ML-r2SCAN gives Ca2Ti7O16 in R-3 (remark: without LO-TO splitting) a highest optical phonon frequency at Γ of 803 1/cm.
ML-r2SCAN predicts that orthorhombic Li2Si2O5 in Pbcn (remark: without LO-TO splitting) has a highest optical phonon frequency at Γ of 1194 1/cm.
ML-r2SCAN+U predicts that tetragonal SnSbMoO6 in P42nm (remark: without LO-TO splitting) has a highest optical phonon frequency at Γ of 767 1/cm.
ML-r2SCAN gives hexagonal Sr2Ge3O8 in P63mc (remark: without LO-TO splitting) a highest optical phonon frequency at Γ of 757 1/cm.
ML-r2SCAN+U predicts that orthorhombic Ce2Pu2SeBr7F2 in Cmcm (remark: without LO-TO splitting) has a highest optical phonon frequency at Γ of 300 1/cm.
ML-PBEsol+U predicts that tetragonal Rb4Ba3HfO2F10 in P4/mmm (remark: without LO-TO splitting) has a highest optical phonon frequency at Γ of 610 1/cm.
ML-r2SCAN+U gives Sb3O5 in Ccce (remark: without LO-TO splitting) a highest optical phonon frequency at Γ of 742 1/cm.
ML-r2SCAN predicts that tetragonal SrO2 in I4/mmm (remark: without LO-TO splitting) has a highest optical phonon frequency at Γ of 931 1/cm.
ML-r2SCAN0 gives orthorhombic Sr2GeO4 in Pnma (remark: without LO-TO splitting) a highest optical phonon frequency at Γ of 803 1/cm.
ML-r2SCAN+U predicts that cubic Ba4MnSe3O12 in Im-3m (remark: without LO-TO splitting) has a highest optical phonon frequency at Γ of 691 1/cm.
ML-r2SCAN+rVV10 gives monoclinic FrAgAu2S2 in C2/m (remark: without LO-TO splitting) a highest optical phonon frequency at Γ of 358 1/cm.
ML-r2SCAN+rVV10 predicts that orthorhombic ScTeI in Pmmn (remark: without LO-TO splitting) has a highest optical phonon frequency at Γ of 258 1/cm.
ML-r2SCAN gives cubic ZrPdGe in F-43m (remark: without LO-TO splitting) a highest optical phonon frequency at Γ of 212 1/cm.
ML-r2SCAN+rVV10 predicts that Tl2InBr3 in R-3c (remark: without LO-TO splitting) has a highest optical phonon frequency at Γ of 127 1/cm.
ML-r2SCAN gives orthorhombic Mg7Ga3Sb3S7 in Pmm2 (remark: without LO-TO splitting) a highest optical phonon frequency at Γ of 405 1/cm.
ML-r2SCAN+rVV10 predicts that orthorhombic C2H2O4Sr in P212121 (remark: without LO-TO splitting) has a highest optical phonon frequency at Γ of 3220 1/cm.